Values estimated by a neural network for possibly hypothetical materials (not first-principles results).

- amorphous Sc50Si50 oxide: ML-r2SCAN+rVV10 (remark: a learned potential made the glass) mass density ρm 3.02 g/cm³
- amorphous Ge47Zr45Pb8 oxide: ML-r2SCAN+rVV10 (remark: a learned potential made the glass) mass density ρm 5.05 g/cm³